PrInTe3 [Pnma, #62], Ca-on-In substitution, Δμ at the growth limit of lowest defect ΔH_f; ML-r2SCAN+rVV10 with HSE06 band edges (remark: further charges may be stable); formation energy with Fermi level in mid gap: 0.83 eV
junction between YLuO3 and LaScO3, pseudomorphic on BaSnO3(001); an ML model of a dielectric-dependent hybrid+SOC (remark: this method failed a lab check); hole barrier from the first layer into the second: 0.35 eV
Sb3Si/a-ZrO2 stack, interfacial oxygen 4.5 nm⁻²; ML-r2SCAN meta-GGA (remark: a learned potential made the glass); unrelaxed work of separation: 2.31 J/m²
Ir17Co3Al2Mn8Ti18 [C2/m, #12]; ML-r2SCAN meta-GGA; estimated band gap: 0.00 eV
ordered CdS0.25Se0.75 [P-43m, #215], Cd vacancy hopping, ion charge: 2, path: the easiest; ML-r2SCAN+rVV10 on a learned potential's paths; migration barrier: 0.84 eV
Cu3TiTe3I [R3m]; ML-HSE06 hybrid DFT; estimated band gap: 1.52 eV
SiO2-ZrO2-Al2O3 glass (molar ratio 81.1:13.7:5.3); ML-r2SCAN meta-GGA (remark: a learned potential made the glass); static dielectric constant: 5.06
GeO2-SrO-TiO2 glass (molar ratio 82:14:4); an ML model of a learned potential; density: 3.58 g/cm³
Cr3ZnZr5(11-20) surface [P63/mcm, #193]; ML-r2SCAN meta-GGA; work function: 3.84 eV
lanthanum pyrosilicate (La2Si2O7) [P21/m, #11], neutral vacant O site, O-rich growth conditions; ML-r2SCAN meta-GGA; formation energy: 5.73 eV
ordered BaTe0.5Se0.5 [P4/mmm, #123]; ML-r2SCAN+rVV10; formation energy: -2.23 eV per atom
cubic HfO2 (110) covered by KCl (110); ML-r2SCAN+rVV10 with HSE06 band edges; valence offset (film less substrate): -1.17 eV
CaB6Te4N4 [C2/c, #15], temperature: 300; ML-r2SCAN meta-GGA; mean lattice thermal conductivity with one isotope of each element at 300 K by the Boltzmann equation in r2SCAN: 8.1 W/(m K)
HfO2-Al2O3 glass (molar ratio 91.9:8.1); ML-r2SCAN+rVV10 (remark: a learned potential made the glass); density: 8.82 g/cm³
Ga2Mg3Si3(114) surface [Pnma, #62]; ML-r2SCAN meta-GGA; work function: 4.03 eV
Si0.94B0.06O0.44N1.02 glass; ML-r2SCAN+rVV10 (remark: a learned potential made the glass); density: 2.84 g/cm³
Sn2Sr3As2P4S18 [R3, #146]; ML-HSE06 hybrid DFT; electronic permittivity: 5.60
SnLiN [R3m, #160]; ML-r2SCAN+rVV10; shear modulus: 34.7 GPa
NiPrGe3 [I4mm, #107]; ML-DFT-LDA; formation energy: -0.66 eV per atom
W3Ni/a-Al2O3 stack; ML-r2SCAN meta-GGA (remark: a learned potential made the glass; this method failed a lab check); effective work function: 4.14 eV
GeSiTe4 [I-4], Cl on Te's site; ML-HSE06 hybrid DFT (remark: further charges may be stable); transition level above valence band (+1/0): 0.71 eV
Au12Hf28Si2C21(0001) surface [P-3, #147]; an ML model of the study of adsorption in HSE06+D4 (starting from r2SCAN's structures); adsorption energy of H by HSE06+D4: -0.47 eV
amorphous Hf63Y37 oxide; ML-r2SCAN meta-GGA (remark: a learned potential made the glass); static dielectric constant: 19.3
Pd3Te2 (010)/GdTaO4 (001) interface, fit 3; ML-r2SCAN+rVV10 with HSE06 band edges (remark: this method failed a lab check; 4f levels left out); electron barrier: 1.72 eV